Calculated results with some random noise added

{"formula": "HfO2", "sg": "Pca21", "case": "C on O's site", "xc": "approximate HSE06", "(3+/2+) thermodynamic transition level above the valence band edge [eV]": 3.27}
{"formula": "sapphire (Al2O3)", "case": "hafnium-vacancy pair (HfAl–VAl)", "xc": "approximate HSE06", "remark": "v_Al can rearrange into a lower defect", "binding energy Eb for (Hf_Al–V_Al)^{2-} from Hf_Al^{1+} + V_Al^{3-} (isolated defects minus complex) [eV]": 2.68}
{"formula": "monoclinic Ga2O3", "case": "iron-lithium pair (Fe_Ga–Li_i)", "xc": "approximate HSE06", "binding energy Eb for Fermi level at the conduction band minimum (isolated defects minus complex) [eV]": 0.86}
{"formula": "wurtzite AlN", "sg": "P63mc", "case": "Li on Al's site next to Mg on Al's site", "xc": "approximate HSE06", "(2-/3-) thermodynamic transition level above the valence band edge [eV]": 2.9}
{"formula": "wurtzite GaN", "sg": "P63mc", "case": "Ca on Ga's site next to Mg on Ga's site", "xc": "approximate HSE06", "binding energy Eb for Fermi level at the conduction band minimum (isolated defects minus complex) [eV]": -0.96}
{"formula": "4H-SiC", "case": "chlorine-nitrogen pair (ClC–NC)", "xc": "approximate HSE06", "binding energy Eb for (Cl_C–N_C)^{0} from Cl_C^{1-} + N_C^{1+} (isolated defects minus complex) [eV]": 0.82}